Estimates from a network trained on simulations for possibly hypothetical materials (not calculations)

* AlLaF6 in R-3m, 300 K: ML-r²SCAN lattice thermal conductivity κ_pure of isotopically pure material 3.02 W/(m K)
* La3BiO4Br4 in Pmm2, (111) surface: ML-r2SCAN+rVV10 IP 6.19 eV